Predictions of a model fitted to DFT for materials that may not exist (not first-principles results).

Task: estimate the ML-r2SCAN+rVV10 with HSE06 band edges result for a CoSi2(111) contact to 1L phosphorene (remark: this method failed a lab check).
Answer: electron barrier 0.6 eV

Task: estimate the ML-r2SCAN+rVV10 result for a (130)-oriented orthorhombic CaGdCuS3 surface (#63).
Answer: surface energy 0.7 J/m²

Task: estimate the ML-r2SCAN, quasi-harmonic to first order result for hexagonal Lu2Nb9Al3Ir12 (#187).
Answer: mean linear thermal expansion at 300 K by r2SCAN 7 10⁻⁶/K

Task: estimate the ML-r2SCAN with HSE06's shift result for amorphous Ge35S25Zr25Hf15 oxide (remark: a learned potential made the glass; this method failed a lab check).
Answer: estimated Tauc gap 5.5 eV

Q: What does ML-r2SCAN+rVV10 with HSE06 band edges give for antisite lead on the germanium sublattice (Pb_Ge) in orthorhombic Pb3GeS4 (#31) (remark: further charges may be stable)?
A: The transition level above valence band (+1/0) is 0.0 eV.

Task: estimate the ML-r2SCAN result for a largely disordered SbCu electrode on a-Al2O3, interfacial oxygen 7 nm⁻² (remark: a learned potential made the glass; this method failed a lab check).
Answer: effective work function 5.5 eV

Task: estimate the ML-r2SCAN+rVV10 result for a Pd(110) contact to 1L PdSe2.
Answer: unrelaxed work of separation 1.9 J/m²

Task: estimate the ML-r2SCAN+rVV10 result for K2Na6WMo23Se10O14 (Pm).
Answer: bulk modulus 63 GPa

Task: estimate the ML-r2SCAN+rVV10 with HSE06 band edges result for hexagonal PdTe(10-10) on a rhombohedral GaF3(10-14) substrate (remark: this method failed a lab check).
Answer: electron barrier 1.9 eV

Task: estimate the ML-HSE06 result for rhombohedral Be4MnO5 (#160).
Answer: estimated band gap 3.8 eV

Task: estimate the ML-r2SCAN+rVV10 with HSE06 band edges result for a rhombohedral CuGaO2(01-12)/tetragonal CuInSe2(110) stack, fit 2.
Answer: valence offset (film less substrate) -0.7 eV

Task: estimate the ML-RPBE result for a (101)-oriented tetragonal LuMg surface (#123).
Answer: adsorption energy of C by RPBE 1.4 eV

Q: What does ML-r2SCAN give for tetragonal CrGa4Si3Rh8 (#139)?
A: The shear modulus is 76 GPa.

Q: What does ML-HSE06+SOC give for In0.375Ga0.625As0.3125Sb0.6875/AlAs0.875P0.125 on In0.625Al0.375As(001) (remark: this method failed a lab check)?
A: The electron barrier from the first layer into the second is 0.1 eV.

Task: estimate the ML-r2SCAN result for rhombohedral Sc3C2 (#160).
Answer: estimated band gap 0.0 eV

Task: estimate the ML-r2SCAN+rVV10 result for hexagonal Ho(0001) deposited on tetragonal Sr4As2O(001) (remark: this method failed a lab check).
Answer: work of separation 1.1 J/m²

Task: estimate the ML-r2SCAN+rVV10 with HSE06 band edges result for N on S's site in Zr2SeS3 (C2/m) (in the growth that favours it most) (remark: further charges may be stable).
Answer: formation energy with Fermi level in mid gap 1.1 eV

Q: What does ML-r2SCAN+rVV10 give for amorphous Zr24.4Hf11.2La3.1O31.9N29.4 (remark: a learned potential made the glass)?
A: The Young's modulus is 144 GPa.

Q: What does ML-r2SCAN give for NaHF2 (R-3m) (at 300 K)?
A: The isotopically pure lattice thermal conductivity is 4 W/(m K).

Q: What does ML-r2SCAN give for an Al3Ti electrode on a-Al2O3, interfacial oxygen 4.5 nm⁻² (remark: a learned potential made the glass; this method failed a lab check)?
A: The effective work function is 3.7 eV.

Task: estimate the ML-vdW-DF-cx result for orthorhombic LaSnBi (#63).
Answer: formation energy -0.8 eV per atom

Task: estimate the ML-r2SCAN+rVV10 result for a neutral vacancy on the phosphorus sublattice (V_P) in trigonal ordered Y3PSe1.5S0.5 (#157) (at the P-rich extreme).
Answer: formation energy 4.6 eV

Q: What does ML-r2SCAN+rVV10 give for BL Al2S3 (remark: this method failed a lab check)?
A: The work of separation is 0.32 J/m².

Task: estimate the ML-HSE06 result for substitutional antimony on the selenium site (Sb_Se) in rhombohedral AgBiSe2 (#166) (remark: further charges may be stable).
Answer: transition level above valence band (+1/0) 0.1 eV